Estimated by a model fitted to DFT

Task: estimate the ML-predicted HSE06 result for the nearest-neighbour configuration of K at an interstitial site and the Sc_Hf substitutional defect in monoclinic HfO2 (remark: shallow levels aren't counted).
Answer: transition level above valence band (+1/0) 0.36 eV

Task: estimate the ML-predicted HSE06 result for a complex of Fe substituting for Al and Ti replacing an Al atom in α-Al2O3 (remark: shallow levels aren't counted).
Answer: +2/+1 ionization level above the VBM 0.69 eV

Q: What does ML-predicted HSE06 give for the 1NN complex of the C_O substitutional defect with an interstitial Li atom in Hf0.5Zr0.5O2 in hafnia's polar orthorhombic form, with Hf and Zr in alternate (001) planes (remark: shallow levels aren't counted)?
A: The position of the +3/+1 level above the VBM is 2.81 eV.

Q: What does surrogate HSE06 give for the nearest-neighbour pair of the C interstitial and the Ni_i defect in 4H-SiC (remark: shallow levels aren't counted)?
A: The ε(-1/-2) above the valence band maximum is 2.72 eV.